formula, symmetry, case, theory, formation energy E_f [eV]
Mg2HfPd9, "P4/mmm, No. 123", "neutral Hf vacancy (VHf), hafnium chemical potential at its upper limit", ML-r2SCAN, 4.68
La2IrZn7, "P-4m2, No. 115", "neutral Zn vacancy (VZn), zinc chemical potential at its upper limit", ML-r2SCAN, 0.82
BaAgBi2PO7, "P21/c, No. 14", "neutral O vacancy (VO), oxygen chemical potential at its upper limit", ML-r2SCAN, 3.23
half-Heusler ThNiSn, -, "neutral Ni vacancy (VNi), nickel chemical potential at its upper limit", ML-r2SCAN, 1.01
Zn5ZrO4(BO3)2, "Pnma, No. 62", "neutral O vacancy (VO), oxygen chemical potential at its upper limit", ML-r2SCAN+U, 4.98
Mn3In2F8, "C2/m, No. 12", "neutral F vacancy (VF), fluorine chemical potential at its upper limit", ML-r2SCAN+U+rVV10, 5.40
Nb2PtSe6, "P-3m1, No. 164", "neutral Pt vacancy (VPt), platinum chemical potential at its upper limit", ML-r2SCAN+rVV10, 2.15
Y5Sc3Zn2Sb4As5, "Cm, No. 8", "neutral As vacancy (VAs), arsenic chemical potential at its upper limit", ML-r2SCAN+rVV10, 3.66
double perovskite Sr2CoTeO6, -, "neutral Sr vacancy (VSr), strontium chemical potential at its upper limit", ML-r2SCAN+U, 9.07
Rh6Sn5B2, "P-62m, No. 189", "neutral Sn vacancy (VSn), tin chemical potential at its upper limit", ML-r2SCAN, 1.83
NiGe2O5, "P-1, No. 2", "neutral Ge vacancy (VGe), germanium chemical potential at its upper limit", ML-r2SCAN, 8.38
Mg2TiTe3, "C2/m, No. 12", "neutral Ti vacancy (VTi), titanium chemical potential at its upper limit", ML-r2SCAN, 0.73
Sn2Ge2SeS3, "Pm, No. 6", "neutral Se vacancy (VSe), selenium chemical potential at its upper limit", ML-r2SCAN, 2.28
SrMo3Te3, "P63/m, No. 176", "neutral Te vacancy (VTe), tellurium chemical potential at its upper limit", ML-r2SCAN+rVV10, 3.21
(H3O)2TeCl6, R-3, "neutral O vacancy, O-rich", ML-r2SCAN, 2.50
Sn3As8, "I213, No. 199", "neutral Sn vacancy (VSn), tin chemical potential at its upper limit", ML-r2SCAN, 1.41
hafnium zirconate, "I41/a, No. 88", "neutral Zr vacancy (VZr), zirconium chemical potential at its upper limit", ML-r2SCAN, 15.52
Zn12Cu3SiNi3Rh, "R3m, No. 160", "neutral Zn vacancy (VZn), zinc chemical potential at its upper limit", ML-r2SCAN, 0.49
La2MnAgAs2O2, "P-4m2, No. 115", "neutral La vacancy (VLa), lanthanum chemical potential at its upper limit", ML-r2SCAN, 8.14
Sc2PdGa8, "Pmm2, No. 25", "neutral Pd vacancy (VPd), palladium chemical potential at its upper limit", ML-PBEsol, 1.77
B7GaP8, F-43m, "neutral P vacancy, P-rich", ML-r2SCAN+rVV10, 4.82
La4O4SeS2, "Amm2, No. 38", "neutral O vacancy (VO), oxygen chemical potential at its upper limit", ML-r2SCAN, 6.72
SiTeS, "Pnnn, No. 48", "neutral S vacancy (VS), sulfur chemical potential at its upper limit", ML-r2SCAN+rVV10, 2.20
ScIn(BO3)2, R-3, "neutral O vacancy, O-rich", ML-r2SCAN, 6.12
calcium metaantimonate, "P-31m, No. 162", "neutral O vacancy (VO), oxygen chemical potential at its upper limit", ML-r2SCAN, 4.06
Cu2SeO2S, "Imm2, No. 44", "neutral S vacancy (VS), sulfur chemical potential at its upper limit", ML-r2SCAN+rVV10, 0.75
ScLu7O12, "I212121, No. 24", "neutral Lu vacancy (VLu), lutetium chemical potential at its upper limit", ML-r2SCAN, 13.79
Ba2Ta2O7, "C2/m, No. 12", "neutral Ba vacancy (VBa), barium chemical potential at its upper limit", ML-r2SCAN, 10.88
ScCu2Te3, C2/m, "neutral Cu vacancy, Cu-rich", ML-r2SCAN+rVV10, 0.49
CsBa2Au2Bi, "P-3m1, No. 164", "neutral Ba vacancy (VBa), barium chemical potential at its upper limit", ML-r2SCAN+rVV10, 2.83
Rb3YNb2Fe2Se8, "Fm-3m, No. 225", "neutral Y vacancy (VY), yttrium chemical potential at its upper limit", ML-r2SCAN+rVV10, 4.97
Mg2V2O7, C2/m, "neutral O vacancy, O-rich", ML-r2SCAN, 3.75